Estimates, from a fitted model

For each compound: ML-estimated elastic constant C11 [GPa]; ML-estimated volume per atom V₀ [Å³]; ML-estimated characteristic Debye temperature [K]
La0.5Sr0.45Ca0.05Fe0.99Al0.01O3 (R-3c, no. 167) 251, 11.8, 477
Al0.8Co6.32Si0.792Ge0.088 268, 11.3, 423
Zn3Al2(SiO4)3 294, 9.5, 675
Yb2Ga9Ru5 223, 15.6, 315
CsMnH3 42.6, 17.5, 231
Rb2AgGa0.02Nd0.98Cl6 44.8, 30, 172
Pr6Fe13Ge 111, 17.9, 257
K2Pt2O3 125, 17.3, 235
KAgSO4 61, 14.6, 268
TiCuNi 190, 12.9, 400
CsZnF3 81, 17.1, 272
Cs3TlIBr3 26.0, 44, 106
V0.8Cr0.2 248, 13.3, 397
Hf3Si 224, 19.6, 270
Sc3Ge2H3C2O12 168, 11.4, 459
Au0.01Cu0.99 170, 11.8, 339